Te2WO8 in Cm, No. 8, Te_W–W_Te double antisite, charge: 0 by ML-r2SCAN meta-GGA => formation energy of a close antisite pair 1.2 eV
KEuS2 in R-3m, No. 166, Eu_K–K_Eu double antisite, charge: 0 by ML-r2SCAN+rVV10 => formation energy of a close antisite pair 0.7 eV
Lu2TeS2 in R-3m, Lu and S on each other's sites, charge: 0 by ML-r2SCAN+rVV10 => formation energy of a close antisite pair 8.9 eV
CrAsSe in Pca2_1, No. 29, Se_As–As_Se double antisite, charge: 0 by ML-r2SCAN+rVV10 => formation energy of a close antisite pair 0.7 eV
YIr2Si in Pnma, No. 62, Ir_Si–Si_Ir double antisite, charge: 0 by ML-r2SCAN meta-GGA => formation energy of a close antisite pair 2.5 eV
Pt3In7 in Im-3m, No. 229, In_Pt–Pt_In double antisite, charge: 0 by ML-r2SCAN meta-GGA => formation energy of a close antisite pair 2.5 eV
CuZn2 in P4/mmm, No. 123, Cu_Zn–Zn_Cu double antisite, charge: 0 by ML-r2SCAN meta-GGA => formation energy of a close antisite pair 0.2 eV
AgHg2AlSe4 in I-42m, Ag and Hg on each other's sites, charge: 0 by ML-r2SCAN+rVV10 => formation energy of a close antisite pair 0.2 eV
MnVCuAu5S9 in R3m, Au and V on each other's sites, charge: 0 by ML-r2SCAN meta-GGA => formation energy of a close antisite pair 1.8 eV
Sr6In9Si2C in Immm, No. 71, Si_In–In_Si double antisite, charge: 0 by ML-r2SCAN meta-GGA => formation energy of a close antisite pair 0.3 eV
NiPd3Au7 in Cm, No. 8, Ni_Au–Au_Ni double antisite, charge: 0 by ML-r2SCAN meta-GGA => formation energy of a close antisite pair 0.0 eV
Nb6Rh7 in R-3m, No. 166, Rh_Nb–Nb_Rh double antisite, charge: 0 by ML-r2SCAN meta-GGA => formation energy of a close antisite pair 0.7 eV
ScAuAg in P6_3/mmc, No. 194, Ag_Au–Au_Ag double antisite, charge: 0 by ML-r2SCAN meta-GGA => formation energy of a close antisite pair 0.2 eV
TmZr2Pd9 in P4/mmm, Zr and Pd on each other's sites, charge: 0 by ML-r2SCAN meta-GGA => formation energy of a close antisite pair 2.3 eV
VSn3PO8 in P21/c, Sn and V on each other's sites, charge: 0 by ML-r2SCAN meta-GGA => formation energy of a close antisite pair 1.8 eV
HgGa2Se3 in C2/m, No. 12, Ga_Hg–Hg_Ga double antisite, charge: 0 by ML-r2SCAN meta-GGA => formation energy of a close antisite pair 1.3 eV
InC2 in P2_1/c, No. 14, C_In–In_C double antisite, charge: 0 by ML-r2SCAN meta-GGA => formation energy of a close antisite pair 5.4 eV
CaAsO3 in Cmcm, No. 63, Ca_As–As_Ca double antisite, charge: 0 by ML-r2SCAN meta-GGA => formation energy of a close antisite pair 2.4 eV
Pt4Ga7 in P-43m, No. 215, Pt_Ga–Ga_Pt double antisite, charge: 0 by ML-r2SCAN meta-GGA => formation energy of a close antisite pair 1.7 eV
ZnSc2S4 in P4/mmm, No. 123, Zn_S–S_Zn double antisite, charge: 0 by ML-r2SCAN meta-GGA => formation energy of a close antisite pair 3.9 eV
Y2SnCu2 in I4/mmm, No. 139, Y_Sn–Sn_Y double antisite, charge: 0 by ML-r2SCAN meta-GGA => formation energy of a close antisite pair 2.7 eV
Zr2CoGe in Pmn2_1, No. 31, Zr_Co–Co_Zr double antisite, charge: 0 by ML-r2SCAN meta-GGA => formation energy of a close antisite pair 2.2 eV
Pd5SnAs in P4/mmm, Pd and Sn on each other's sites, charge: 0 by ML-r2SCAN meta-GGA => formation energy of a close antisite pair 2.2 eV
ZrCo4P2 in P4_2/mnm, No. 136, Zr_P–P_Zr double antisite, charge: 0 by ML-r2SCAN meta-GGA => formation energy of a close antisite pair 3.6 eV
CrGa4Fe7Rh2 in P-3m1, No. 164, Rh_Cr–Cr_Rh double antisite, charge: 0 by ML-r2SCAN meta-GGA => formation energy of a close antisite pair -0.2 eV
La2RhGe in P2_1/m, No. 11, La_Rh–Rh_La double antisite, charge: 0 by ML-r2SCAN meta-GGA => formation energy of a close antisite pair 2.7 eV
BiRhIrO6 in P42nm, Ir and Bi on each other's sites, charge: 0 by ML-r2SCAN meta-GGA => formation energy of a close antisite pair 0.7 eV
Mg5Al3Si in P63/mcm, Al and Mg on each other's sites, charge: 0 by ML-r2SCAN meta-GGA => formation energy of a close antisite pair 0.3 eV
α-lithium nitridovanadate, paired N-on-V and V-on-N antisites, charge: 0 by ML-r2SCAN meta-GGA => formation energy of a close antisite pair 8.4 eV
La2Zr2Se7 in Fd-3m, No. 227, La_Zr–Zr_La double antisite, charge: 0 by ML-r2SCAN meta-GGA => formation energy of a close antisite pair 1.6 eV
Ca2AgAsSe in P-6m2, Se and Ca on each other's sites, charge: 0 by ML-r2SCAN+rVV10 => formation energy of a close antisite pair 6.1 eV
Tb5S7 in C2/m, No. 12, Tb_S–S_Tb double antisite, charge: 0 by ML-r2SCAN meta-GGA => formation energy of a close antisite pair 7.0 eV